Estimated by a model fitted to DFT

compound  functional  remark  result
film of Pb(111) on YF3(001)  ML-r²SCAN+rVV10  this method failed a lab check: a work of adhesion's change between two substrates  ideal work of separation (W_sep) 0.39 J m-2
film of Zn(0001) on Mo2C(110)  ML-r²SCAN+rVV10  this method has passed no lab check, and failed one on pairs that react  ideal work of separation (W_sep) 3.14 J m-2
orthorhombic VB(010)/rhombohedral SrNiF6(10-10)  ML-r²SCAN+rVV10  this method failed a lab check: work of separation  separation work 3.22 J m-2
hexagonal Cd(0001)/MgCu2-type ZrW2(100)  ML-r²SCAN+rVV10  -  separation work 2.98 J m-2
tetragonal Cr5B3(001)/cubic PtSn2(111)  ML-r²SCAN+rVV10  -  separation work 2.9 J m-2
hexagonal LaGa2(10-11)/cubic VN(100)  ML-r²SCAN+rVV10  -  separation work 1.63 J m-2
trigonal Ti3O(0001)/trigonal Sm2O2S(0001)  ML-r²SCAN+rVV10  this method failed a lab check: work of separation  separation work 2.9 J m-2
tetragonal TiAl3(001)/CuAu-type NbIr(101)  ML-r²SCAN+rVV10  -  separation work 4.08 J m-2
hexagonal Ti(0001)/orthorhombic ZrGe2(021)  ML-r²SCAN+rVV10  -  separation work 3.73 J m-2
face-centered cubic Au(100)/rhombohedral GeTe(11-20)  ML-r²SCAN+rVV10  this method failed a lab check: work of separation  separation work 1.4 J m-2
γ-Ni(111)/tetragonal TaAs(001)  ML-r²SCAN+rVV10  -  separation work 4.94 J m-2
fcc Cu(110)/rhombohedral NaLuS2(10-14)  ML-r²SCAN+rVV10  this method failed a lab check: work of separation  separation work 1.13 J m-2
cubic TiRu(111)/tetragonal Ga2AsP(100) [zincblende (110)]  ML-r²SCAN+rVV10  this method failed a lab check: work of separation  separation work 3.27 J m-2
trigonal HfS2(0001)/trigonal InSiTe3(0001)  ML-r²SCAN+rVV10  -  separation work 0.26 J m-2
zircon-type ThSiO4(100)/trigonal HfS2(0001)  ML-r²SCAN+rVV10  -  separation work 0.41 J m-2
distorted antiperovskite Ca3AsN(100)/orthorhombic ZrGeTe4(010)  ML-r²SCAN+rVV10  -  separation work 0.7 J m-2